Formula  Symmetry  Functional  Unscreened Drude plasma frequency ħω_p [eV]
orthorhombic Ga9Au2Sr3  Immm  ML-DFT (r2SCAN)  4.01
HfTiPd4  Amm2  ML-DFT (r2SCAN)  4.01